a Sr2Ru3O10(110)/WSe2(0001) junction, fit 2 was studied in ML-r2SCAN+rVV10 (remark: this method failed a lab check), where its work of separation equals 0.36 J/m².
Within an ML model of a dielectric-dependent hybrid + spin-orbit coupling, CaZr0.5Sn0.5O3/LiSbO3 on KNbO3(001) (remark: this method failed a lab check) is found to have a hole barrier from the first layer into the second of -0.18 eV.
Ge and Zr on each other's sites in Zr3Ge (Cmcm) (charge: 0) was studied in ML-r²SCAN, where its energy to exchange two nearby atoms equals 2.80 eV.
Within ML-r2SCAN+rVV10, a NbC(100)/Si(110) junction (remark: this method failed a lab check) is found to have a work of separation of 1.77 J/m².
Within ML-r2SCAN+rVV10, monoclinic As3Se2 (No. 12) (temperature: 300) is found to have a mean lattice thermal conductivity with one isotope of each element at 300 K by the Boltzmann equation in r2SCAN of 2.04 W/(m K).
a FeTi electrode on a-SiO2 was studied in ML-r²SCAN (remark: a learned potential made the glass; this method failed a lab check), where its effective work function equals 3.67 eV.
Al4Ag2Te3As2S (P4/nmm) was studied in ML-HSE06+D3, where its estimated band gap equals 1.31 eV.
Within ML-r²SCAN, a (100) slab of tetragonal Ga2ZnS4 (No. 82) is found to have an adsorption energy of OH by r2SCAN of 0.60 eV.
Within ML-r²SCAN, a largely disordered Tl electrode on a-Al2O3 (remark: a learned potential made the glass) is found to have a unrelaxed work of separation of 0.32 J/m².
Within ML-r2SCAN with HSE06 band edges, a Te-on-Ba antisite (Te_Ba) in triclinic Ba3O7Te2 (No. 2) (optimal growth conditions for forming the defect) (remark: further charges may be stable) is found to have a formation energy with Fermi level in mid gap of 1.29 eV.
the ML α-In2Se3 (octahedral In down)/Ir(100) interface was studied in ML-r2SCAN+rVV10 with HSE06 band edges (remark: this method failed a lab check), where its electron barrier equals 0.00 eV.
triclinic Cu2ZnGe2Te8 (No. 1) (temperature: 300) was studied in ML-r²SCAN, where its mean lattice thermal conductivity with one isotope of each element at 300 K by the Boltzmann equation in r2SCAN equals 1.44 W/(m K).
orthorhombic Sc4AsSe3 (No. 47) was studied in ML-HSE, where its estimated band gap equals 0.00 eV.
A (0001) slab of trigonal Bi2Mn2Ba (No. 164) (from the bulk band edges) was studied in ML-r2SCAN+rVV10, where its ionization potential equals 3.24 eV.
monoclinic Ta5ScC4 (No. 12) was studied in ML-GGA-PBEsol, where its resistivity at 300 K equals 40.5 μΩ cm.
monoclinic VSrF5 (No. 15) was studied in ML-r2SCAN+U and HSE06, where its static dielectric constant equals 6.01.